Learned estimates of DFT results for real and hypothetical materials (not first-principles results):

At the ML-r2SCAN level, amorphous Si62Al26Y12 oxynitride with 35% N (remark: a learned potential made the glass) shows a formation energy of -2.3 eV per atom.